Estimates, from a fitted model

# ML-estimated bandgap [eV]; ML-estimated fusion temperature [K]
RbGe0.9Sn0.1Cl3: 3.4 514
InN0.99C0.01: 0.8 1650
Mg0.81Zn0.19O: 6.1 2465
CaIn2Se4: 2.2 1217
Co3In4Cl6O24: 3.7 765
P2Au: 1.0 1115
ZrS1.6O0.4: 2.2 1762
SmBi2Br0.92Cl0.08O4: 2.3 1439